Pb6Sr2HfSn2Te13 (P-1), (1-10) surface plane
functional: ML-r2SCAN+rVV10
ionization energy: 4.72 eV

P4/mmm NbRu(101) on Pna21 ZnSiN2(100)
functional: ML-r2SCAN+rVV10 with HSE06 band edges
remark: this method failed a lab check
electron barrier: 2.25 eV

C13H16O3 (P21), O vacancy
functional: ML-DFT-HSE06
remark: further charges may be stable
transition level above valence band (0/-1): 4.47 eV

In0.1875Al0.6875Ga0.125N/Al0.875Ga0.125N, pseudomorphic on AlN(0001)
functional: ML-HSE06+SOC
remark: this method failed a lab check
hole barrier from the first layer into the second: 0.55 eV

CuNi2V2O8 (P2_1/c)
functional: ML-DFT-HSE06
electronic permittivity: 4.50

R-3 MgPSe3(0001) on Fd-3m Ge(100), fit 3
functional: ML-r2SCAN+rVV10 with HSE06 band edges
valence offset (film less substrate): -2.02 eV

amorphous Si81H19 at 2.354 g/cm³
functional: ML-r2SCAN+rVV10
remark: a learned potential made the glass
formation energy: 0.26 eV/atom

Sc3IrGa2AlGe2 (P-62m)
functional: ML-DFT-r2SCAN
formation energy: -0.88 eV per atom